Estimates, from a fitted model

For each compound: ML-estimated volume per atom [Å³]; ML-estimated coefficient of linear thermal expansion [10⁻⁶/K]; ML-estimated highest Γ-point phonon frequency [cm⁻¹]; ML-estimated thermal conductivity κ [W/m·K]
Pr2Mn5H7Cl4O14 is 12.74 13.7 2232 2.14
K4EuP2O8 (Ibam, orthorhombic) is 15.68 19.7 1008 1.67
Hg3O2I2 is 25.2 21.1 540 0.63
Mg4As2I3 is 27.9 21.2 314 1.61
Li2SeP2O8 (P21/c, monoclinic) is 12.32 23.0 1164 1.78
CoH6C10Br6N2 is 16.88 24.8 3321 2.12
Sr2ScPO6 (Fm-3m, cubic) is 11.49 8.5 914 4.87
La4Ta5Si4O22 is 13.11 7.6 1012 2.60
H9C6SINCl is 12.86 30.9 3240 1.75
DySeClO3 is 18.45 14.7 802 2.22
Ag0.9Cu0.1HgSBr is 26.0 20.5 351 0.286
BrF (Cmcm, orthorhombic) is 21.9 46.4 486 1.36
Tm-Rh-Pb compound TmRhPb is 21.0 13.1 192 10.1
CuGe12P4S12Br is 23.4 12.7 449 1.57
cesium lithium bismuth chloride Cs2LiBiCl6 is 30.3 34.9 291 0.393
Ga5H15K8 is 18.49 36.7 1551 2.13